All results below come from a machine-learned surrogate that estimates what the named method would give; none is a calculation or measurement. Some random noise has been added.

The ML-predicted HSE06 data give the pair binding energy (energy of the isolated neutral defects minus that of the neutral pair) for a complex of an interstitial Au atom and one Ca atom in place of a host Ge atom at nearest-neighbour separation in Ge (Fd-3m) as 3.1 eV.
If ML-predicted HSE06 is used for SiGe containing Re on the Si sublattice and an extra F atom between lattice sites as nearest neighbours (remark: all defects neutral), the resulting defect-defect binding energy is 1.54 eV.
Entry for one Pt atom in an interstitial position directly beside one Mg atom in place of a host Si atom in SiGe: ML-predicted HSE06 neutral complex binding energy = 1.58 eV.
Entry for a single W interstitial attached to a single P4V defect in Ge (Fd-3m) (remark: all defects neutral): ML-predicted HSE06 incremental interstitial binding energy = 3.4 eV.
The defect-pair binding energy that ML-predicted HSE06 assigns to SiGe (F-43m) with W at a site normally held by Ge sitting right next to a single C atom replacing Ge (remark: all defects neutral) is 0.1 eV.
For an interstitial Hf atom and substitutional La on the Ge site on neighbouring sites in SiGe (F-43m), the neutral-pair binding energy expected from ML-predicted HSE06 is 2.65 eV.
The ML-predicted HSE06 number for the pair stabilization energy (energy saved by combining two neutral defects into a neutral complex) of Mo substituting for Si paired with a single Pd interstitial at nearest-neighbour distance in silicon is 2.60 eV.
